Estimated by a model fitted to DFT

## film of CuRhO2(10-11) on SnSe(111) [Cmcm]
ML-predicted r2SCAN+rVV10 results
work of separation (WoS): 1.4 J/m²

## film of Ag(111) on LaMg3(111)
ML-predicted r2SCAN+rVV10 results
work of separation (WoS): 1.96 J/m²

## film of CuAu(001) on YbIn(100)
ML-predicted r2SCAN+rVV10 results
work of separation (WoS): 2.79 J/m²

## Pm-3m ScPt3(100) on P-3m1 MgAl2C2(0001)
ML-predicted r2SCAN+rVV10 results
remark: this method failed a lab check: work of separation
work of separation (WoS): 3.19 J/m²

## Ce(001)/LaAlO3(11−20) (rhombohedral perovskite structure)
ML-predicted r2SCAN+rVV10 results
remark: this method failed a lab check: a work of adhesion's change between two substrates
interfacial cleavage energy: 2.06 J/m²

## film of Ta2O5(100) on MgNb2O6(100)
ML-predicted r2SCAN+rVV10 results
work of separation (WoS): 1.59 J/m²

## film of Hf3Te2(001) on Ir3Si4(100)
ML-predicted r2SCAN+rVV10 results
work of separation (WoS): 0.88 J/m²

## film of V8N(100) on Co2AlSi2(11-20)
ML-predicted r2SCAN+rVV10 results
work of separation (WoS): 4.58 J/m²